Values estimated by a neural network.

- Si<sub>2</sub>TeS<sub>3</sub> (space group P2<sub>1</sub>, monoclinic): ML-r2SCAN meta-GGA total (electronic + ionic) dielectric constant 6.1
- barium lithium vanadium oxide BaLi<sub>2</sub>V<sub>3</sub>O<sub>7</sub> (space group P6<sub>3</sub>22, hexagonal): ML-r2SCANh total (electronic + ionic) dielectric constant 20
- Li<sub>2</sub>(BF<sub>4</sub>)F (space group I4<sub>1</sub>/amd, tetragonal): ML-r2SCAN meta-GGA total (electronic + ionic) dielectric constant 5.5
- Ba<sub>2</sub>HgO<sub>2</sub>Br<sub>2</sub> (space group C2/m, monoclinic): ML-HSEsol total (electronic + ionic) dielectric constant 10